Values estimated by a neural network (not calculations):

amorphous Hf63Ta27Ba10 oxide by ML-r2SCAN+rVV10 (remark: a learned potential made the glass) -> Young's modulus E 117 GPa
amorphous Ge35Si31Se15S19 by ML-r2SCAN+rVV10 (remark: a learned potential made the glass) -> Young's modulus E 55 GPa
amorphous Sn31Se42S27 by ML-r2SCAN+rVV10 (remark: a learned potential made the glass) -> Young's modulus E 23.7 GPa
amorphous Si64Ir22La14 oxide by ML-r2SCAN+rVV10 (remark: a learned potential made the glass) -> Young's modulus E 68 GPa